Estimated by a model fitted to DFT

Compound, Functional, Remark, Work of separation [J/m²]
film of Zr2Si (101) on CaF2 (110), estimated r2SCAN+rVV10, this method failed a lab check: work of separation, 1
Pb (111) on a B-terminated W2B (001) (CuAl2 type) substrate, estimated r2SCAN+rVV10, "this method has passed no lab check, and failed one on pairs that react", 1.43